1. solid solution of fluorine in tantalum at a temperature of 400 K: ML-r2SCAN intergranular segregation free energy -1.5 eV
2. solid solution of antimony in palladium at a temperature of 400 K: ML-r2SCAN intergranular segregation free energy -0.4 eV